Surrogate-model predictions

[ML-estimated r²SCAN+rVV10] TaN(10-11) (P-62m)/NbN(10-11) (P-6m2) junction: W_sep = 3.49 J/m^2
[ML-estimated r²SCAN+rVV10] AgAlSe2(101) (I-42d)/CaNb2O4(100) (Pbcm) junction: W_sep = 1.1 J/m^2
[ML-estimated r²SCAN+rVV10] CuAl(11-2) (C2/m)/CoSi(100) (P2_13) junction: W_sep = 2.81 J/m^2
[ML-estimated r²SCAN+rVV10] Ag(001) on LiNbO3(11−20) (lithium niobate structure) (remark: this method failed a lab check: a work of adhesion's change between two substrates): W_sep = 0.7 J/m^2
[ML-estimated r²SCAN+rVV10] R-3m NaYS2(10-14) on Pbca HfO2(010): W_sep = 0.99 J/m^2
[ML-estimated r²SCAN+rVV10] Fm-3m NdTe(100) on Fd-3m LaRh2(110): W_sep = 2.13 J/m^2
[ML-estimated r²SCAN+rVV10] Cu6Sn5(001) (C2/c)/NaAlF4(010) (Cmcm) junction (remark: this method failed a lab check: work of separation): W_sep = 0.35 J/m^2
[ML-estimated r²SCAN+rVV10] Pm-3m HoRh(111) on Cmcm YGe(001): W_sep = 2.74 J/m^2
[ML-estimated r²SCAN+rVV10] CuAl2(110) (I4/mcm)/AuSn(0001) (P6_3/mmc) junction: W_sep = 2.56 J/m^2
[ML-estimated r²SCAN+rVV10] Co(10-10) (P6_3/mmc)/SnO2(101) (P4_2/mnm) junction (remark: this method failed a lab check: work of separation): W_sep = 1.98 J/m^2
[ML-estimated r²SCAN+rVV10] Nb3Te(110) (Pm-3n)/AlP(110) (F-43m) junction (remark: this method failed a lab check: work of separation): W_sep = 3.37 J/m^2
[ML-estimated r²SCAN+rVV10] LaPb3(111) (Pm-3m)/Zr3AlN(001) (Cmcm) junction: W_sep = 2.2 J/m^2
[ML-estimated r²SCAN+rVV10] Pt(110) (Fm-3m)/HgIn(10-14) (R-3m) junction: W_sep = 3.36 J/m^2
[ML-estimated r²SCAN+rVV10] AlAs(110) (F-43m)/KNbO3(010) (Amm2) junction: W_sep = 1.43 J/m^2
[ML-estimated r²SCAN+rVV10] Al(001) deposited on fluorite-type NiSi2(111) (remark: this method has passed no lab check, and failed one on pairs that react): W_sep = 1.95 J/m^2
[ML-estimated r²SCAN+rVV10] TaB(010) (Cmcm)/Th2N2Te(101) (I4/mmm) junction (remark: this method failed a lab check: work of separation): W_sep = 1.9 J/m^2
[ML-estimated r²SCAN+rVV10] Ru7B3(11-20) (P6_3mc)/YbIn(111) (Pm-3m) junction: W_sep = 3.3 J/m^2
[ML-estimated r²SCAN+rVV10] Pt(110) (Fm-3m)/Pd(100) (Fm-3m) junction: W_sep = 3.57 J/m^2
[ML-estimated r²SCAN+rVV10] I4/mmm NbGa3(101) on Cmcm InI(010) (remark: this method failed a lab check: work of separation): W_sep = 0.94 J/m^2
[ML-estimated r²SCAN+rVV10] Fd-3m Ge(110) on Cc BiScO3(010): W_sep = 1.35 J/m^2
[ML-estimated r²SCAN+rVV10] RuSb2(110) (Pnnm)/Er2O2Se(01-11) (P-3m1) junction: W_sep = 0.47 J/m^2
[ML-estimated r²SCAN+rVV10] YAg(110) (Pm-3m)/Ir2P(100) (Fm-3m) junction: W_sep = 4.41 J/m^2
[ML-estimated r²SCAN+rVV10] Os(10-10) (P6_3/mmc)/LaPb3(111) (Pm-3m) junction: W_sep = 2.94 J/m^2
[ML-estimated r²SCAN+rVV10] Ta2Se(001) (P4/nmm)/W5Si3(110) (I4/mcm) junction: W_sep = 1.22 J/m^2